crystal  symmetry  method  G-modulus [GPa]
Ag4 Cl11 I2 La1 Rb6  No. 63  ML-r²SCAN+rVV10  8.5
Cd2 Mg1 O9 P2 Sr1  No. 164  ML-DFT (r2SCAN)  52
F5 Fe2 H3 Mo2 N3  No. 15  ML-DFT (r2SCAN)  40.4
C12 Nb1 Ti3 V3 Zr1  No. 164  ML-DFT (r2SCAN)  191